{"formula": "Te62Si29As9 glass", "xc": "ML-r²SCAN+D3", "remark": "a learned potential made the glass", "ΔE_f [eV atom⁻¹]": 0.03}